Values estimated by a neural network for materials that may not exist (not simulated directly):

amorphous As22Ge13S65 by ML-r²SCAN+D3 (remark: a learned potential made the glass) => predicted gap without tail states 2.33 eV
Sr3Sn2O5 (Immm), (010) surface by ML-r²SCAN => ionization energy 3.45 eV
monolayer HfSe2/Zr(0001) interface by ML-r²SCAN+rVV10 => unrelaxed work of separation 2.17 J/m²
BaCoO3 (barium cobaltite) (#63) by ML-r²SCAN+U => formation energy -1.83 eV/atom
Ru4Ga3Al17 (#155) by ML-r²SCAN => shear modulus 83 GPa
InAl3P4 (#215), interstitial indium diffusion, ion charge: 3, path: the easiest by ML-r²SCAN on a learned potential's paths => migration barrier 1.09 eV
Eu (P63/mmc), dilute Ge solute by ML-r²SCAN => heat of solution from its element -1.03 eV
La4Si2O7Se3(1 0 0) surface (#141) by ML-r²SCAN+U => surface energy 0.75 J/m2
amorphous Si0.83Mg0.17O1.83 by ML-r²SCAN+rVV10 (remark: a learned potential made the glass) => Young's modulus 72 GPa
MgZnSn3PF13 (#186) by ML-r²SCAN => electronic permittivity 2.52
NpCl2F (#160) by ML-r²SCAN+rVV10 => hole mass 29.4 m_e
Mg2MnCu3Bi3 (#44) by ML-r²SCAN => bulk modulus 66 GPa
Ca4Te3S(0 1 1) surface (#58) by ML-r²SCAN+rVV10 => surface energy 0.61 J/m2
NdCo3Cr4O12 (Im-3), at 300 K by ML-r²SCAN+U => isotopically pure lattice thermal conductivity 15.9 W/(m K)
ZnAlO2(10-14) surface (#166) by ML-r²SCAN => surface energy 1.05 J/m2
CaGeSiO5 (#15), point defect As(Si) by ML-DD-RSH-CAM (remark: further charges may be stable) => transition level above valence band (+1/0) 5.86 eV
CuIrS2(0001) surface (#164) by ML-GGA-PBEsol => work function 4.77 eV
BaBi2SnS6 (#11), point defect Va(Bi)⁰, at the Bi-rich extreme by ML-r²SCAN => formation energy 2.78 eV
Na2Co3V2O8(OH)2 (#12) by ML-r²SCAN+U and HSE06 => electronic permittivity 3.63
TbMg(100)/ScNbO4(110) by ML-r²SCAN+rVV10 (remark: this method failed a lab check) => work of separation 2.50 J/m²
Tm2O3(110)/Pr2O2S(0001), coincidence cell 2 by ML-r²SCAN+rVV10 with HSE06 band edges (remark: 4f levels left out) => valence offset (film less substrate) -1.13 eV
K2ThSi3O9(10-11) surface (#176) by ML-r²SCAN => ionization energy 5.24 eV
CsKCa6Ge2As2 (#10), point defect Va(Cs) by ML-DD-RSH-CAM (remark: further charges may be stable) => transition level above valence band (+1/0) 0.12 eV
Rh(111) on Zr-ended ZrB2(0001) (aluminium diboride structure) by ML-r²SCAN+rVV10 (remark: this method failed a lab check) => work of separation 5.90 J/m²